- Mg2FeSbO6 in R3: ML-r2SCAN+U mean vibrational frequency 394 cm-1
- Ba3Sr3Ti2Mn4O18 in P21/m: ML-r2SCAN+U+rVV10 mean vibrational frequency 330 cm-1
- BaBiO2I in Cmcm: ML-DFT (r2SCAN) mean vibrational frequency 198 cm-1
- Zn(PO3)2 in Pa-3: ML-DFT (r2SCAN) mean vibrational frequency 524 cm-1
- MoO2Cl2 (molybdenum dichloride dioxide) in Pmm2: ML-DFT (r2SCAN) mean vibrational frequency 309 cm-1
- LaY3S4 in I-4m2: ML-DFT (r2SCAN) mean vibrational frequency 186 cm-1
- Mg3Al4In2Ni3 in P2/m: ML-DFT (r2SCAN) mean vibrational frequency 199 cm-1
- ZrAu2P2 in P-3m1: ML-DFT (r2SCAN) mean vibrational frequency 167 cm-1
- LaWN3 (lanthanum tungsten nitride) in C2/c: ML-DFT (r2SCAN) mean vibrational frequency 367 cm-1
- Ca3SnO in Pbam: ML-DFT (r2SCAN) mean vibrational frequency 191 cm-1
- Nb4FeP in Cmmm: ML-DFT (r2SCAN) mean vibrational frequency 200 cm-1
- Cu3Co3S8 in R-3m: ML-DFT (r2SCAN) mean vibrational frequency 250 cm-1
- C2H8Fr3CuFO in P-1: ML-r2SCAN+rVV10 mean vibrational frequency 884 cm-1
- Rb3NiO4 in P-1: ML-DFT (r2SCAN) mean vibrational frequency 248 cm-1
- C6H9ClN2O2 in C2/c: ML-DFT (r2SCAN) mean vibrational frequency 1122 cm-1
- K4SnO4 (potassium orthostannate) in P42/n: ML-DFT (r2SCAN) mean vibrational frequency 233 cm-1
- Cd2GaIrO6 in P21/c: ML-DFT (r2SCAN) mean vibrational frequency 321 cm-1
- Mg2AuGa in P21/m: ML-DFT (r2SCAN) mean vibrational frequency 152 cm-1
- Ga(SeO4)F in C2/c: ML-r2SCAN+U mean vibrational frequency 403 cm-1
- Mn3PdO8 in R-3m: ML-r2SCAN+U+rVV10 mean vibrational frequency 437 cm-1
- GeOsSe in Pmn21: ML-DFT (r2SCAN) mean vibrational frequency 192 cm-1
- Sr2Ti4S9F2 in C2/m: ML-DFT (r2SCAN) mean vibrational frequency 221 cm-1
- ZnCl2 in Ibam: ML-r2SCAN+rVV10 mean vibrational frequency 169 cm-1
- TbH2 (terbium dihydride) in Cmcm: ML-DFT (r2SCAN) mean vibrational frequency 702 cm-1
- BeCdGe2As4 in I-4: ML-DFT (r2SCAN) mean vibrational frequency 206 cm-1
- Ca3ScP3 in P213: ML-DFT (r2SCAN) mean vibrational frequency 202 cm-1
- LaY3Se6 in P21/m: ML-r2SCAN+rVV10 mean vibrational frequency 135 cm-1
- SnN2O4 in P21/c: ML-DFT (r2SCAN) mean vibrational frequency 484 cm-1
- Sr2MnTeO6 in P-1: ML-r2SCAN+U mean vibrational frequency 310 cm-1
- Cu2NiO3 in C2/c: ML-r2SCAN+U mean vibrational frequency 311 cm-1
- Zr5Ni4Al in P4/m: ML-DFT (r2SCAN) mean vibrational frequency 162 cm-1
- LiHg2AlS4 in Ibam: ML-DFT (r2SCAN) mean vibrational frequency 215 cm-1